Compound	Symmetry	Case	Theory	E_surf [J/m^2]
VAs2Cl2	P-3m1	(10-13) surface	ML-r2SCAN+rVV10	0.35
(1-11)-oriented Ca3In3P5 surface	P-1	-	ML-r2SCAN	0.62
(110)-oriented Ag2S4TaTl surface	Pmn21	-	ML-r2SCAN+rVV10	0.28
Be2Sn2As3P	C2	(210) surface	ML-r2SCAN	0.92
(0001)-oriented As6BaBe6Sr2 surface	P-31m	-	ML-r2SCAN+rVV10	0.79
(100)-oriented CdNa4O6U surface	C2/m	-	ML-r2SCAN	0.62
(010)-oriented Cl2KO3SeY surface	P-1	-	ML-r2SCAN	0.23
La2IrZn	P21/m	(100) surface	ML-r2SCAN	0.76
(001)-oriented H6Hf3N6Pr7Ti2 surface	P4/mmm	-	ML-r2SCAN	0.80
(02-21)-oriented IrO12W3Y surface	R-3	-	ML-r2SCAN	0.74
(100)-oriented RuY2Zn surface	P4/mmm	-	ML-r2SCAN	1.51
(11-20)-oriented KN5Ti4 surface	R-3m	-	ML-PBEsol	1.39
SiO2	P42/mnm	(101) surface	ML-r2SCAN+rVV10	1.84
(012)-oriented Co2FeGe2 surface	Pmma	-	ML-r2SCAN	1.67
(310)-oriented Al9CaNd2Os3 surface	Fmm2	-	ML-r2SCAN	1.51
(10-10)-oriented Al3CoIr2Zr3 surface	P-62m	-	ML-r2SCAN	2.09
(113)-oriented AsAuSiTi surface	P4/nmm	-	ML-PBEsol	1.07
(10-1)-oriented Cl7SrTa surface	P21/m	-	ML-r2SCAN	0.09
Sc2SnO5	Pnnm	(120) surface	ML-r2SCAN	0.96
(10-10)-oriented Ba3NSb surface	P63/mmc	-	ML-r2SCAN+rVV10	0.60
(110)-oriented Cu4LaSr surface	Immm	-	ML-r2SCAN	0.88
(112)-oriented CaLa2Se4 surface	I-42d	-	ML-r2SCAN+rVV10	0.79
(20-21)-oriented C2TaTi surface	P63/mmc	-	ML-r2SCAN	2.66
SnTa3SiSe4	I4/mcm	(110) surface	ML-r2SCAN	0.04
ZrInNa	Cmcm	(011) surface	ML-r2SCAN	0.69
(221)-oriented CsCl-type HoMg surface	-	-	ML-r2SCAN	1.15
MnAl17CoIr4W6	Pmn21	(100) surface	ML-r2SCAN	2.10
Sr5Ge2C2	Pbam	(110) surface	ML-r2SCAN+rVV10	0.73
(201)-oriented Nb4S2Se2Tl surface	C2/m	-	ML-r2SCAN	0.60
(1-10)-oriented C5Mo2Ta5 surface	P-1	-	ML-r2SCAN	2.09
(100)-oriented Mg2Ni7 surface	C2/m	-	ML-r2SCAN	1.94
(011)-oriented F6MgNi2 surface	Pnma	-	ML-r2SCAN	0.79